Surrogate-model predictions

surrogate r²SCAN+rVV10 predicts that SrTl(111) on top of Cu(111) has a work of separation of 1.9 J/m².
surrogate r²SCAN+rVV10 predicts that Ti₂O(0001) on top of TaP(101) has a work of separation of 4.6 J/m².
surrogate r²SCAN+rVV10 gives Pm-3n V3Sb(100) on Fm-3m TbN(100) (remark: this method failed a lab check: work of separation) a work of separation of 2.9 J/m².
surrogate r²SCAN+rVV10 predicts that ZrMo₂(100) on top of CsPbCl₃(110) (remark: this method failed a lab check: work of separation) has a work of separation of 1.4 J/m².
surrogate r²SCAN+rVV10 predicts that TbHg(100) on top of HoTe(100) has a work of separation of 1.5 J/m².
surrogate r²SCAN+rVV10 gives ZnO(0001)A on top of BAs(111)A a work of separation of 3.2 J/m².
surrogate r²SCAN+rVV10 gives Pt₂Te₃(0001) on top of Nb₃Ge(100) a work of separation of 2.1 J/m².
surrogate r²SCAN+rVV10 predicts that PtF₄(100) on top of HfS₂(0001) has a work of separation of 0.2 J/m².